Estimated by a model fitted to DFT

Within estimated HSE06, Al on Si's site next to Cl on O's site in Si2N2O (Cmc21) (remark: shallow levels aren't counted) is found to have a 0/-2 level relative to the VBM of 5.35 eV.
Within ML-predicted HSE06, the In-on-Zr substitution directly beside substitutional C on the Zr site in monoclinic ZrO2 (remark: shallow levels aren't counted) is found to have a thermodynamic -1/-3 level above the valence band of 4.32 eV.
Be on Si's site next to C on Si's site in beta-Si3N4 was studied in ML-predicted HSE06 (remark: shallow levels aren't counted), where its +1/0 level relative to the VBM equals 0.35 eV.
Within ML-DFT-HSE06, Sn on Si's site next to interstitial vanadium (V, which isn't a vacancy) in 4H-SiC (P63mc) (remark: shallow levels aren't counted) is found to have an ε(3+/2+) − E_v of 0.54 eV.
The 1NN complex of substitutional Na on the Ga site with one Be atom in place of a host Ga atom in β-Ga2O3 (C2/m) was studied in ML-predicted HSE06 (remark: shallow levels aren't counted), where its transition level above valence band (-2/-3) equals 2.32 eV.
B on Ge's site next to O on Ge's site in SiGe, ordered as zinc blende (the real alloy is random) was studied in ML-predicted HSE06 (remark: shallow levels aren't counted), where its E(+1/0) − E_VBM equals 0.52 eV.
Within estimated HSE06, the nearest-neighbour configuration of interstitial Li and In at a site normally held by Mg in rock-salt MgO (remark: shallow levels aren't counted) is found to have a transition level for +2/+1 relative to the VBM of 5.53 eV.
Within ML-predicted HSE06, interstitial K next to interstitial vanadium (V, which isn't a vacancy) in HfO2 (Pca21) (remark: shallow levels aren't counted) is found to have an ε(−1/−2) − E_v of 5.45 eV.
The first-neighbour pair formed by a vacancy on the Ti sublattice and one Sc atom in place of a host Ti atom in rutile TiO2 was studied in ML-estimated HSE06 (remark: shallow levels aren't counted), where its E(0/-1) − E_VBM equals 0.59 eV.
Within ML-HSE06, a Ga_Al substitution paired with Li substituting for Al in α-Al2O3 (remark: shallow levels aren't counted) is found to have a transition level above valence band (-1/-2) of 1.5 eV.
Within ML-predicted HSE06, the C_F-Zr_Ca complex in fluorite CaF2 (remark: shallow levels aren't counted) is found to have a ε(+2/+1) referenced to the valence band edge of 3.8 eV.
As on O's site next to interstitial vanadium (V, which isn't a vacancy) in cubic Sc2O3 (Ia-3) was studied in estimated HSE06 (remark: shallow levels aren't counted), where its (6+/4+) CTL above the VBM equals 1.37 eV.
Si replacing a C atom next to a K_i interstitial in C (Fd-3m) was studied in ML-predicted HSE06 (remark: shallow levels aren't counted), where its position of the +1/-1 level above the VBM equals 5.27 eV.
Within surrogate HSE06, the B_In substitutional defect immediately neighbouring an interstitial Fe atom in crystalline InGaZnO4, with Ga and Zn ordered in rows (remark: shallow levels aren't counted) is found to have a transition level for +4/+3 relative to the VBM of 0.1 eV.
Within estimated HSE06, a Li atom occupying a Ge site next to an extra, interstitial Mn atom in quartz-type GeO2 (remark: shallow levels aren't counted) is found to have a ε(0/-2) referenced to the valence band edge of 3.65 eV.
A nearest-neighbor pair of a Fe_i interstitial and a boron atom occupying an aluminum site in wurtzite AlN was studied in ML-HSE06 (remark: shallow levels aren't counted), where its thermodynamic charge transition level (+2/+1) from the valence band equals 1.71 eV.